Estimates for ideal, clean interfaces

compound, theory, remark, W_sep [J m⁻²]
cubic BaMoO₃ (110)/rhombohedral KLuS₂ (101̄4) interface, surrogate r2SCAN+rVV10, this method failed a lab check: work of separation, 0.97
cubic ScSe (100)/perovskite YScO₃ (001) interface, surrogate r2SCAN+rVV10, this method failed a lab check: work of separation, 1.13
Pnma SrZrO3(010) on Fm-3m CaS(100), surrogate r2SCAN+rVV10, -, 1.73
fcc Au (100)/trigonal MgI₂ (0001) interface, surrogate r2SCAN+rVV10, this method failed a lab check: work of separation, 0.36
hexagonal Mg (101̄1)/B2 TiTc (111) interface, surrogate r2SCAN+rVV10, -, 2.62
interface between Sr (001) and Sr-terminated cubic perovskite-structured SrVO₃ (001), surrogate r2SCAN+rVV10, "this method has passed no lab check, and failed one on pairs that react", 0.88
Fm-3m Pd(111) on Fd-3m MgCu2(111), surrogate r2SCAN+rVV10, -, 4.14
P21/m Ir4Si5(001) on Pnma Ca2GeO4(101), surrogate r2SCAN+rVV10, this method failed a lab check: work of separation, 1.5
orthorhombic HfGeTe₄ (010)/monoclinic Cu₂GeSe₃ (010) interface, surrogate r2SCAN+rVV10, -, 0.33
cubic ZrB₁₂ (100)/tetragonal NbAs (001) interface, surrogate r2SCAN+rVV10, -, 4.18
tetragonal PdS (110)/cubic RuSi (110) interface, surrogate r2SCAN+rVV10, -, 2.11
rhombohedral BaSnF₆ (101̄0)/cubic Cs₂PbCl₆ (100) interface, surrogate r2SCAN+rVV10, -, 0.36
cubic LaS (100)/cubic LuS (100) interface, surrogate r2SCAN+rVV10, -, 0.77
hexagonal NbSe₂ (0001)/orthorhombic YSi (001) interface, surrogate r2SCAN+rVV10, -, 1.36
Pnma TiB(001) on P213 OsSi(100), surrogate r2SCAN+rVV10, this method failed a lab check: work of separation, 4.63
P63/mmc Nb2AlC(0001) on P6/mmm ScB2(10-11), surrogate r2SCAN+rVV10, -, 4.11
Pnma NiSi(111) on F-43m CuI(100), surrogate r2SCAN+rVV10, this method failed a lab check: work of separation, 1.15
cubic MgPd (111)/rhombohedral RbTmS₂ (0001) interface, surrogate r2SCAN+rVV10, this method failed a lab check: work of separation, 0.46
Sr(001) on Li2O(111) (antifluorite structure), surrogate r2SCAN+rVV10, this method failed a lab check: a work of adhesion's change between two substrates, 0.27
orthorhombic W₂C (111)/tetragonal MoSi₂ (001) interface, surrogate r2SCAN+rVV10, -, 4.22
rhombohedral Ni₃Se₂ (101̄1)/cubic Rb₂O (111) interface, surrogate r2SCAN+rVV10, this method failed a lab check: work of separation, 0.53
trigonal Sc₂C (0001)/orthorhombic InI (010) interface, surrogate r2SCAN+rVV10, this method failed a lab check: work of separation, 1.68
hexagonal LiPd (0001)/rosiaite-type PbSb₂O₆ (101̄1) interface, surrogate r2SCAN+rVV10, this method failed a lab check: work of separation, 3.48
NaCl-type ThGe (100)/hexagonal CdSe (101̄0) interface, surrogate r2SCAN+rVV10, this method failed a lab check: work of separation, 0.93
interface between Fe (110) and MnP-structured NiGe (111), surrogate r2SCAN+rVV10, "this method has passed no lab check, and failed one on pairs that react", 3.42
tetragonal BaO₂ (110)/tetragonal SnO₂ (110) interface, surrogate r2SCAN+rVV10, -, 0.87
I41/amd Sn(110) on I-42d AgGaTe2(110), surrogate r2SCAN+rVV10, this method failed a lab check: work of separation, 0.68
MAX-phase Ti₂AlN (0001)/orthorhombic W₂C (111) interface, surrogate r2SCAN+rVV10, -, 4.82
monoclinic Nb₂Se (100)/tetragonal Ta₂B (101) interface, surrogate r2SCAN+rVV10, -, 2.97
orthorhombic CaAg (010)/cubic Ta₃Al₂C (100) interface, surrogate r2SCAN+rVV10, -, 2.26
hexagonal WC (101̄0)/monoclinic NdS₂ (010) interface, surrogate r2SCAN+rVV10, this method failed a lab check: work of separation, 1.48
hexagonal ZrB₂ (0001)/cubic ScAs (100) interface, surrogate r2SCAN+rVV10, -, 2.93